# A fitted model's guesses for possibly hypothetical materials (not simulated directly)

| Compound | Theory | Remark | Result |
|---|---|---|---|
| V2C(111) (ζ-Fe2N type) with an Ir(001) overlayer | ML-r2SCAN+rVV10 | this method failed a lab check | work of separation 5.10 J/m^2 |
| ZrTe5(010) [Cmcm]/BaSnO3(110) [Pm-3m] junction | ML-r2SCAN+rVV10 | this method failed a lab check | work of separation 0.34 J/m^2 |
| La0.5Bi0.5ScO3/Ba0.5Pb0.5HfO3 on Ba0.5Pb0.5TiO3(001) | an ML model of a dielectric-dependent hybrid+SOC | this method failed a lab check | barrier height for electrons going from the first layer to the second layer -0.26 eV |
| In0.125Al0.6875Ga0.1875As/In0.4375Ga0.5625As0.0625P0.9375 heterojunction grown on Si0.75Ge0.25(110) | ML-HSE06+SOC | this method failed a lab check | barrier height for electrons going from the first layer to the second layer 0.17 eV |